# A fitted model's guesses for materials that may not exist (not calculations)

## orthorhombic B16 La7 Ti16 Y1 (Fddd)
ML-r2SCAN meta-GGA results
elastic shear modulus: 62 GPa

## PtZr2 (P21/c)
ML-r2SCAN meta-GGA results
elastic shear modulus: 41.6 GPa

## hexagonal B8 Ba2 Gd2 Ru2 Si3 (P6<sub>3</sub>/mmc)
ML-r2SCAN meta-GGA results
elastic shear modulus: 85 GPa

## triclinic Ba1 Cl15 Hg5 Na1 Pb1 (P-1)
ML-r²SCAN+rVV10 results
elastic shear modulus: 8.4 GPa

## Cd3Cu9PRhC (Pm)
ML-r2SCAN meta-GGA results
elastic shear modulus: 39.6 GPa

## tetragonal Al3 Fe2 Mo3 Ru2 Si3 Zn2 (I-4)
ML-r²SCAN+rVV10 results
elastic shear modulus: 96 GPa

## rhombohedral As5 O18 Rh1 Sr3 (R32)
ML-r²SCAN+U+rVV10 results
elastic shear modulus: 35.1 GPa

## La(NO3)3 (P21/c)
ML-r²SCAN+rVV10 results
elastic shear modulus: 12.5 GPa

## monoclinic N2 Na1 Nb1 (P2<sub>1</sub>/c)
ML-r2SCAN meta-GGA results
elastic shear modulus: 43.7 GPa

## orthorhombic Ni2 Pd4 Pt2 Sn1 V1 (Cmcm)
ML-r2SCAN meta-GGA results
elastic shear modulus: 71 GPa

## La2Pd2Zr3 (C2/m)
ML-r2SCAN meta-GGA results
elastic shear modulus: 25.7 GPa

## tetragonal Ga12 Ti1 Y3 (P4/mmm)
ML-r2SCAN meta-GGA results
elastic shear modulus: 42.1 GPa

## tetragonal Ga8 Ni1 Sc2 (P4/mmm)
ML-r2SCAN meta-GGA results
elastic shear modulus: 45.9 GPa

## trigonal Al1 Rh1 Ti1 Zr1 (P3m1)
ML-r2SCAN meta-GGA results
elastic shear modulus: 54 GPa

## DyNiGe3 (Cmmm)
ML-r2SCAN meta-GGA results
elastic shear modulus: 70 GPa

## rhombohedral Co2 Cr1 Rh3 S8 (R-3m)
ML-r²SCAN+rVV10 results
elastic shear modulus: 50 GPa

## hexagonal Fr2 Te1 (P6<sub>3</sub>/mmc)
ML-r2SCAN meta-GGA results
elastic shear modulus: 5.2 GPa

## Hf5Ti5Nb2Ni4Ir4 (P4/mmm)
ML-r2SCAN meta-GGA results
elastic shear modulus: 63 GPa

## tetragonal Ga3 Mn4 Sr1 (P4/mmm)
ML-r2SCAN meta-GGA results
elastic shear modulus: 38.3 GPa

## tetragonal K1 Mn1 O7 Rb1 V2 (P4<sub>2</sub>/mnm)
ML-r²SCAN+U results
elastic shear modulus: 16.6 GPa

## orthorhombic Pd3 Si2 (Cmcm)
ML-r2SCAN meta-GGA results
elastic shear modulus: 52 GPa

## Ni2Rh3 (C2/m)
ML-r2SCAN meta-GGA results
elastic shear modulus: 113 GPa

## monoclinic Ni2 V1 Y4 (C2/m)
ML-r2SCAN meta-GGA results
elastic shear modulus: 27.2 GPa

## triclinic C<sub>2</sub>H<sub>8</sub>ClN<sub>5</sub>O (P-1)
ML-r²SCAN+rVV10 results
elastic shear modulus: 7.3 GPa